Estimated by a model fitted to DFT

| Compound | Functional | Remark | Result |
|---|---|---|---|
| Mo5Si3(100) (I4/mcm) on top of TiRu(100) (Pm-3m) | ML-estimated r²SCAN+rVV10 | - | work per unit area to separate the interface into two free surfaces 4.6 J m⁻² |
| ScAl3(110) (Pm-3m) on top of Ho(10-10) (P6_3/mmc) | ML-estimated r²SCAN+rVV10 | - | work per unit area to separate the interface into two free surfaces 2.7 J m⁻² |
| Pt2Ge3(001) (Pnma) on top of CaWO4(101) (I4_1/a) | ML-estimated r²SCAN+rVV10 | this method failed a lab check: work of separation | work per unit area to separate the interface into two free surfaces 0.6 J m⁻² |
| Pd(100) (Fm-3m) on top of YPt3(110) (Pm-3m) | ML-estimated r²SCAN+rVV10 | - | work per unit area to separate the interface into two free surfaces 3.9 J m⁻² |
| CoSn2(100) (I4/mcm) on top of SrMnO3(111) (Pm-3m) | ML-estimated r²SCAN+rVV10 | this method failed a lab check: work of separation | work per unit area to separate the interface into two free surfaces 1.5 J m⁻² |
| TaS3(10-2) (P2_1/m) on top of SnO2(110) (P4_2/mnm) | ML-estimated r²SCAN+rVV10 | this method failed a lab check: work of separation | work per unit area to separate the interface into two free surfaces 0.5 J m⁻² |
| In(101) on InTaO4(−111) (wolframite structure) | ML-estimated r²SCAN+rVV10 | this method failed a lab check: a work of adhesion's change between two substrates | reversible work per unit area to separate the interface into two free surfaces 0.7 J m⁻² |
| BN(0001) (P6_3/mmc) on top of InVO4(010) (Cmcm) | ML-estimated r²SCAN+rVV10 | - | work per unit area to separate the interface into two free surfaces 0.3 J m⁻² |
| YH2(111) (Fm-3m) on top of TaSb2(10-1) (C2/m) | ML-estimated r²SCAN+rVV10 | - | work per unit area to separate the interface into two free surfaces 1.5 J m⁻² |
| Zr2Si(001) (I4/mcm) on top of CaO(100) (Fm-3m) | ML-estimated r²SCAN+rVV10 | this method failed a lab check: work of separation | work per unit area to separate the interface into two free surfaces 1.4 J m⁻² |
| Zr3Al3C5(0001) (P6_3/mmc) on top of WSe2(0001) (P6_3/mmc) | ML-estimated r²SCAN+rVV10 | this method failed a lab check: work of separation | work per unit area to separate the interface into two free surfaces 1.3 J m⁻² |
| LaCrO3(100) (Pnma) on top of CuBS2(101) (I-42d) | ML-estimated r²SCAN+rVV10 | - | work per unit area to separate the interface into two free surfaces 1.1 J m⁻² |
| Os(0001)/β-NaFeO2-structured LiGaO2(100) stack | ML-estimated r²SCAN+rVV10 | this method failed a lab check: a work of adhesion's change between two substrates | reversible work per unit area to separate the interface into two free surfaces 2 J m⁻² |
| Pt2Te3(0001) (R-3m) on top of BeSe(110) (F-43m) | ML-estimated r²SCAN+rVV10 | this method failed a lab check: work of separation | work per unit area to separate the interface into two free surfaces 0.3 J m⁻² |
| Mg(0001) (P6_3/mmc) on top of BaMoO3(100) (Pm-3m) | ML-estimated r²SCAN+rVV10 | - | work per unit area to separate the interface into two free surfaces 1.6 J m⁻² |
| Y(0001)/antifluorite-structured Li2O(110) stack | ML-estimated r²SCAN+rVV10 | this method failed a lab check: a work of adhesion's change between two substrates | reversible work per unit area to separate the interface into two free surfaces 1.5 J m⁻² |
| CuAlS2(110) (I-42d) on top of ZnCl2(010) (Pna2_1) | ML-estimated r²SCAN+rVV10 | - | work per unit area to separate the interface into two free surfaces 0.6 J m⁻² |
| PtCoO2(11-20) (R-3m) on top of MgAg(100) (Pm-3m) | ML-estimated r²SCAN+rVV10 | - | work per unit area to separate the interface into two free surfaces 3 J m⁻² |
| ScRh3(111) (Pm-3m) on top of Ti3Al(10-10) (P6_3/mmc) | ML-estimated r²SCAN+rVV10 | - | work per unit area to separate the interface into two free surfaces 5.2 J m⁻² |
| PtSb(10-10) (P6_3/mmc) on top of Rb2PtC2(10-10) (P-3m1) | ML-estimated r²SCAN+rVV10 | this method failed a lab check: work of separation | work per unit area to separate the interface into two free surfaces 0.5 J m⁻² |
| P-6m2 MoC(10-10) on P6/mmm TaB2(10-12) | ML-estimated r²SCAN+rVV10 | - | work per unit area to separate the interface into two free surfaces 4.4 J m⁻² |
| P63/mcm Zr5Si3(0001) on Pm-3m TbZn(111) | ML-estimated r²SCAN+rVV10 | - | work per unit area to separate the interface into two free surfaces 2.9 J m⁻² |
| I4/mcm TlInTe2(211) on I-42d AgAlSe2(101) | ML-estimated r²SCAN+rVV10 | - | work per unit area to separate the interface into two free surfaces 0.6 J m⁻² |
| Fm-3m Pb(111) on I-42d AgGaTe2(101) | ML-estimated r²SCAN+rVV10 | this method failed a lab check: work of separation | work per unit area to separate the interface into two free surfaces 0.7 J m⁻² |